Approximate values from a learned model for real and hypothetical materials

| compound | functional | remark | estimated Tauc optical gap [eV] |
|---|---|---|---|
| amorphous Nb52Si27Zr21 oxide | ML-r2SCAN with HSE06's shift | a learned potential made the glass; this method failed a lab check | 4.41 |
| melt-quenched amorphous Sr0.39Na0.28P0.17Zr0.16O1.28 | ML-r2SCAN with HSE06's shift | a learned potential made the glass; this method failed a lab check | 5.13 |
| melt-quenched amorphous Si0.76K0.14Na0.1Ox | ML-r2SCAN with HSE06's shift | a learned potential made the glass; this method failed a lab check | 6.44 |
| melt-quenched amorphous La0.49Nb0.33Al0.18O1.83 | ML-r2SCAN with HSE06's shift | a learned potential made the glass; this method failed a lab check | 4.74 |
| melt-quenched amorphous germanium boron oxynitride (Ge0.79B0.21O1.756N0.092) | ML-r2SCAN with HSE06's shift | a learned potential made the glass; this method failed a lab check | 4.82 |
| melt-quenched amorphous zinc zirconium oxynitride (Zn0.78Zr0.22O0.453N0.511) | ML-r2SCAN with HSE06's shift | a learned potential made the glass; this method failed a lab check | 2.37 |
| melt-quenched amorphous Lu0.58La0.3Y0.12Ox | ML-r2SCAN with HSE06's shift | a learned potential made the glass; this method failed a lab check | 5.08 |
| amorphous Ge62Si23Co15 oxynitride with 14% N | ML-r2SCAN with HSE06's shift | a learned potential made the glass; this method failed a lab check | 4.23 |
| melt-quenched amorphous Y0.35Hf0.34Al0.23Sc0.08O1.67 | ML-r2SCAN with HSE06's shift | a learned potential made the glass; this method failed a lab check | 5.62 |
| melt-quenched amorphous Te0.41Sb0.31Si0.24Se0.04 | ML-r2SCAN with HSE06's shift | a learned potential made the glass; this method failed a lab check | 0.75 |
| amorphous Si57Pd43 oxynitride with 49% N | ML-r2SCAN with HSE06's shift | a learned potential made the glass; this method failed a lab check | 3.08 |
| melt-quenched amorphous Sb0.58Te0.27Se0.09Si0.06 | ML-r2SCAN with HSE06's shift | a learned potential made the glass; this method failed a lab check | 0.42 |
| amorphous Al83Ti9Mg8 oxide | ML-r2SCAN with HSE06's shift | a learned potential made the glass; this method failed a lab check | 4.36 |
| melt-quenched amorphous silicon zirconium barium oxynitride (Si0.85Zr0.11Ba0.04O0.325N1.09) | ML-r2SCAN with HSE06's shift | a learned potential made the glass; this method failed a lab check | 3.60 |
| melt-quenched amorphous Ta0.5Ca0.5O1.75 | ML-r2SCAN with HSE06's shift | a learned potential made the glass; this method failed a lab check | 5.16 |
| amorphous Hf62Si21Co13Al4 oxide | ML-r2SCAN with HSE06's shift | a learned potential made the glass; this method failed a lab check | 4.82 |
| amorphous Hf43Al28Zr17Ta12 oxide | ML-r2SCAN with HSE06's shift | a learned potential made the glass; this method failed a lab check | 5.10 |
| amorphous Zr51La49 oxynitride with 50% N | ML-r2SCAN with HSE06's shift | a learned potential made the glass; this method failed a lab check | 2.95 |
| melt-quenched amorphous As0.51S0.31Al0.18 | ML-r2SCAN with HSE06's shift | a learned potential made the glass; this method failed a lab check | 1.52 |
| amorphous Co47Sr28Hf25 oxide | ML-r2SCAN with HSE06's shift | a learned potential made the glass; this method failed a lab check | 4.14 |
| melt-quenched amorphous scandium titanium oxynitride (Sc0.83Ti0.17O0.132N0.969) | ML-r2SCAN with HSE06's shift | a learned potential made the glass; this method failed a lab check | 2.93 |
| amorphous Zr84P16 oxide | ML-r2SCAN with HSE06's shift | a learned potential made the glass; this method failed a lab check | 5.18 |
| melt-quenched amorphous Se0.45Sb0.3Ga0.25 | ML-r2SCAN with HSE06's shift | a learned potential made the glass; this method failed a lab check | 0.85 |
| melt-quenched amorphous Ta0.9Zn0.1Ox | ML-r2SCAN with HSE06's shift | a learned potential made the glass; this method failed a lab check | 4.67 |